Estimated by a model fitted to DFT

Calculations on a film of cobalt aluminide (111) on rhombohedral copper aluminum oxide (01-12) with surrogate r²SCAN+rVV10 (remark: this method failed a lab check: work of separation) yield an ideal work of separation of 1.6 J/m². Calculations on a film of ScPt(110) on tantalum tetratelluride (100) with surrogate r²SCAN+rVV10 yield an ideal work of separation of 1.2 J/m². Calculations on nickel(111) deposited on palladium silicide (0001) with surrogate r²SCAN+rVV10 (remark: this method has passed no lab check, and failed one on pairs that react) yield an ideal work of separation of 3.5 J/m². Calculations on a film of NbRu(110) on scandium antimonide (100) with surrogate r²SCAN+rVV10 yield an ideal work of separation of 2.5 J/m². With surrogate r²SCAN+rVV10, we obtain for Pt(111) on NbC(110) (rock salt structure) (remark: this method has passed no lab check, and failed one on pairs that react) an ideal work of separation of 4.4 J/m². Calculations on a film of indium monotelluride (100) on titanium dioxide (110) [P4_2/mnm] with surrogate r²SCAN+rVV10 (remark: this method failed a lab check: work of separation) yield an ideal work of separation of 0.5 J/m². Calculations on Fm-3m Ni(110) on P21/m TaS3(10-2) with surrogate r²SCAN+rVV10 yield an ideal work of separation of 2.2 J/m². Calculations on a film of Hf3Ge(100) on tin monoxide (001) with surrogate r²SCAN+rVV10 (remark: this method failed a lab check: work of separation) yield an ideal work of separation of 1.3 J/m². Calculations on a film of gallium(111) on Cu2SnTe3(010) with surrogate r²SCAN+rVV10 yield an ideal work of separation of 0.9 J/m². With surrogate r²SCAN+rVV10, we obtain for P63mc InN(11-20) on Fm-3m PbS(100) an ideal work of separation of 1.7 J/m². With surrogate r²SCAN+rVV10, we obtain for a film of NbIr3(111) on palladium(111) an ideal work of separation of 5 J/m². With surrogate r²SCAN+rVV10, we obtain for Pd(111) on Ti2N(111) (anti-rutile structure) (remark: this method has passed no lab check, and failed one on pairs that react) an ideal work of separation of 4 J/m². Calculations on a film of lithium(100) on tantalum phosphide (101) with surrogate r²SCAN+rVV10 yield an ideal work of separation of 2.6 J/m². Calculations on titanium aluminide (101) deposited on α-silicon nitride-type silicon nitride (0001) with surrogate r²SCAN+rVV10 (remark: this method failed its lab check) yield an ideal work of separation of 2.9 J/m². With surrogate r²SCAN+rVV10, we obtain for a film of bismuth oxyselenide (112) on AgCd2GaS4(110) an ideal work of separation of 0.5 J/m². Calculations on a film of titanium digermanide (001) on erbium(0001) with surrogate r²SCAN+rVV10 yield an ideal work of separation of 3 J/m². With surrogate r²SCAN+rVV10, we obtain for a film of hafnium tritelluride (001) on scandium trialuminide (100) an ideal work of separation of 1 J/m². Calculations on P63/mmc MoSe2(0001) on Pnma SrGd2O4(100) with surrogate r²SCAN+rVV10 yield an ideal work of separation of 0.4 J/m². Calculations on a film of TaNi2(001) on Ta2Te3(20-1) with surrogate r²SCAN+rVV10 yield an ideal work of separation of 1.5 J/m². With surrogate r²SCAN+rVV10, we obtain for scandium(0001) deposited on C49-type titanium disilicide (001) (remark: this method has passed no lab check, and failed one on pairs that react) an ideal work of separation of 3.5 J/m². Calculations on a film of dicobalt silicide (101) on Nb2Se(001) with surrogate r²SCAN+rVV10 yield an ideal work of separation of 2.5 J/m². With surrogate r²SCAN+rVV10, we obtain for a film of trigonal lanthanum oxide (0001) on copper zinc germanium selenide (101) an ideal work of separation of 0.8 J/m². With surrogate r²SCAN+rVV10, we obtain for a film of actinium(100) on nickel monosilicide (011) an ideal work of separation of 2.8 J/m². Calculations on a film of Sc5Ge3(0001) on hexagonal cadmium sulfide (10-10) with surrogate r²SCAN+rVV10 (remark: this method failed a lab check: work of separation) yield an ideal work of separation of 1.9 J/m².